# Properties predicted by machine learning for real and hypothetical materials (not first-principles results)

an ML model of a learned potential predicts that amorphous Sb46Mg28Al26 oxide has a density ρ of 4.00 g/cm³.

ML-DFT-r2SCAN gives Zr13Ni10Ir in Pmm2 a predicted bandgap of 0.00 eV.

ML-r²SCAN+rVV10 gives P31c Si3N4(10-10) on P4/nmm WO3(001) (remark: this method failed a lab check) an interfacial work of separation of 1.61 J m-2.

ML-DFT-r2SCAN gives paired Pd-on-Se and Se-on-Pd antisites in Pd3Se2 in Cmcm (charge: 0) a formation energy of a pair of neighbouring anti-site defects of 2.07 eV.